A fitted model's guesses for possibly hypothetical materials (not first-principles results):

Task: estimate the ML-r2SCAN+rVV10 with HSE06 band edges result for a film of β-Mo2N (100) on tetragonal Bi2O2Te (103) (remark: this method failed a lab check).
Answer: barrier height Φ_Bn -0.45 eV

Q: What does ML-r2SCAN+rVV10 with HSE06 band edges give for Fm-3m Co2FeGa(111) on R-3 ScCl3(0001) (remark: this method failed a lab check)?
A: The barrier height Φ_Bn is 0.73 eV.

Q: What does ML-r2SCAN+rVV10 with HSE06 band edges give for a film of hexagonal Zr5Si3 (10-10) on orthorhombic BaCu2Se2 (100), coincidence cell 2 (remark: this method failed a lab check)?
A: The barrier height Φ_Bn is 0.62 eV.

Task: estimate the ML-r2SCAN+rVV10 with HSE06 band edges result for a film of fcc Cu (100) on rhombohedral KLaS2 (0001), coincidence cell 2 (remark: this method failed a lab check).
Answer: barrier height Φ_Bn 2.97 eV

Task: estimate the ML-r2SCAN+rVV10 with HSE06 band edges result for a film of cubic RuAl (100) on PbFCl-type BaHBr (001) (remark: this method failed a lab check).
Answer: barrier height Φ_Bn 1.53 eV

Task: estimate the ML-r2SCAN+rVV10 with HSE06 band edges result for a film of orthorhombic IrSi (101) on monoclinic MgMoO4 (110) (remark: this method failed a lab check).
Answer: barrier height Φ_Bn 1.20 eV

Task: estimate the ML-r2SCAN+rVV10 with HSE06 band edges result for a film of cubic ScSe (100) on orthorhombic Ag3PS4 (010) (remark: this method failed a lab check).
Answer: barrier height Φ_Bn 0.52 eV

Q: What does ML-r2SCAN+rVV10 with HSE06 band edges give for a film of cubic ZrC (100) on tetragonal SrTiN2 (001) (remark: this method failed a lab check)?
A: The barrier height Φ_Bn is 0.55 eV.

Task: estimate the ML-r2SCAN+rVV10 with HSE06 band edges result for a film of cubic V3Sn (111) on cubic MgTe2 (100) (remark: this method failed a lab check).
Answer: barrier height Φ_Bn 0.84 eV

Task: estimate the ML-r2SCAN+rVV10 with HSE06 band edges result for a film of monoclinic Pt6Si5 (001) on monoclinic Y2Si2O7 (110) (remark: this method failed a lab check).
Answer: barrier height Φ_Bn 2.21 eV

Task: estimate the ML-r2SCAN+rVV10 with HSE06 band edges result for Im-3m Fe(110) on F-43m GaP(111)A, fit 2 (remark: this method failed a lab check).
Answer: barrier height Φ_Bn 1.28 eV

Task: estimate the ML-r2SCAN+rVV10 with HSE06 band edges result for a film of cubic FeCo (110) on tetragonal BiOI (001) (remark: this method failed a lab check).
Answer: barrier height Φ_Bn -0.56 eV